Surrogate-model predictions

At the estimated HSE06 hybrid DFT level, I on O's site next to a vacancy of Hf in monoclinic HfO2 (P21/c) (remark: shallow levels aren't counted) shows a transition level (−/3−) above Ev of 2.79 eV.

According to estimated HSE06 hybrid DFT, an arsenic-for-zirconium substitution next to a tantalum-for-zirconium substitution in monoclinic zirconia (remark: shallow levels aren't counted) has a transition level (2+/0) above Ev of 3.02 eV.

According to ML-HSE06 hybrid DFT, a molybdenum-for-gallium substitution next to a gallium interstitial in beta-gallium oxide has a binding energy of the complex (isolated defects minus complex) for Mo_Ga[0] + Ga_i[+] ⇌ (Mo_Ga-Ga_i)[+] of 0.74 eV.

At the ML-HSE06 hybrid DFT level, a niobium-for-silicon substitution next to the chromium interstitial in β-silicon nitride (P63/m, no. 176) shows a binding energy of the complex (isolated defects minus complex) for Nb_Si[+] + Cr_i[2+] ⇌ (Nb_Si-Cr_i)[3+] of -0.74 eV.

At the ML-r2SCAN meta-GGA level, carbon-vacancy-assisted migration of carbon-site sulfur in C (carbon) (Fd-3m, no. 227) (diamond-cubic, charge state +1) shows a migration barrier of 7.74 eV.

At the estimated HSE06 hybrid DFT level, F on O's site next to Se on O's site in α-Al2O3 (R-3c) shows a binding energy of the complex (isolated defects minus complex) for F_O[−] + Se_O[0] ⇌ (F_O-Se_O)[−] of 1.05 eV.

At the ML-predicted HSE06 hybrid DFT level, Al on Si's site next to a vacancy of Si in diamond cubic Si (Fd-3m) shows a binding energy of the complex (isolated defects minus complex) for Al_Si[−] + Vac_Si[0] ⇌ (Al_Si-Vac_Si)[−] of 1.2 eV.

According to ML-HSE06 hybrid DFT, a silicon vacancy defect next to the lithium interstitial in zincblende silicon carbide has a binding energy of the complex (isolated defects minus complex) for neutral defects of 2.84 eV.

According to estimated HSE06 hybrid DFT, a beryllium-for-silicon substitution next to an oxygen-on-silicon antisite in quartz (silica) (P3221, no. 154) (remark: shallow levels aren't counted) has a double acceptor level (−/2−) above Ev of 4.26 eV.

According to ML-HSE06 hybrid DFT, Ga on O's site next to Li on Sc's site in cubic Sc2O3 (Ia-3) (remark: shallow levels aren't counted) has a double acceptor level (−/2−) above Ev of 4.03 eV.

According to surrogate HSE06 hybrid DFT, F on O's site next to Ti on Be's site in wurtzite BeO (P63mc) has a binding energy of the complex (isolated defects minus complex) for F_O[−] + Ti_Be[0] ⇌ (F_O-Ti_Be)[−] of 2.31 eV.

According to surrogate HSE06 hybrid DFT, Zn on Ge's site next to interstitial Cu in rutile GeO2 (P42/mnm) has a binding energy of the complex (isolated defects minus complex) for Zn_Ge[−] + Cu_i[2+] ⇌ (Zn_Ge-Cu_i)[+] of 2.2 eV.

At the surrogate HSE06 hybrid DFT level, O on Ge's site next to interstitial vanadium (V, which isn't a vacancy) in diamond-cubic Ge (Fd-3m) shows a binding energy of the complex (isolated defects minus complex) for O_Ge[0] + vanadium_i[+] ⇌ (O_Ge-vanadium_i)[+] of 1.82 eV.

According to ML-HSE06 hybrid DFT, a copper-for-boron substitution next to a strontium-for-boron substitution in hexagonal boron nitride has a binding energy of the complex (isolated defects minus complex) for Fermi level at the conduction band minimum of -0.8 eV.

According to ML-predicted HSE06 hybrid DFT, Pt migration by the interstitial mechanism in Cu2O (Pn-3m) (cuprite, charge +1) has a migration barrier of 0.79 eV.

According to ML-HSE06 hybrid DFT, an arsenic-for-oxygen substitution next to the potassium interstitial in InGaZnO4 (IGZO) (P2/m, no. 10) (atomically ordered alloy) has a binding energy of the complex (isolated defects minus complex) for As_O[+] + K_i[+] ⇌ (As_O-K_i)[2+] of -0.02 eV.

According to surrogate HSE06 hybrid DFT, In on Al's site next to interstitial H in wurtzite AlN (P63mc) has a binding energy of the complex (isolated defects minus complex) for neutral defects of 0.05 eV.

According to ML-estimated r2SCAN meta-GGA, O migration by the vacancy mechanism in Ir (Fm-3m) (fcc, on Ir's site, paired with a vacancy of Ir) has a migration barrier of 1.55 eV.

According to ML-predicted HSE06 hybrid DFT, Cd on La's site next to Sr on La's site in hexagonal La2O3 (P-3m1) has a binding energy of the complex (isolated defects minus complex) for neutral defects of 0.63 eV.

At the ML-estimated HSE06 hybrid DFT level, a magnesium-for-tin substitution next to the potassium interstitial in α-tin monoxide shows a binding energy of the complex (isolated defects minus complex) for Fermi level in the middle of the gap of 0.4 eV.

According to ML-predicted r2SCAN meta-GGA, fluorine-vacancy-assisted migration of fluorine-site selenium in YF3 (yttrium fluoride) (Pnma, no. 62) (orthorhombic, charge state 0) has a migration barrier of 1.38 eV.

According to ML-predicted HSE06 hybrid DFT, a niobium-for-calcium substitution next to the hydrogen interstitial in fluorite calcium fluoride has a binding energy of the complex (isolated defects minus complex) for Nb_Ca[0] + H_i[−] ⇌ (Nb_Ca-H_i)[−] of 0.81 eV.

According to surrogate HSE06 hybrid DFT, a beryllium-for-tungsten substitution next to the lithium interstitial in 2H-tungsten diselenide (remark: shallow levels aren't counted) has an acceptor level (0/−) above Ev of 0.13 eV.

At the ML-predicted HSE06 hybrid DFT level, a tungsten-for-indium substitution next to a gallium vacancy defect in CuAu-I ordered InGaAs2 (P-4m2, no. 115) (atomically ordered alloy) (remark: shallow levels aren't counted) shows an acceptor level (0/−) above Ev of 0.57 eV.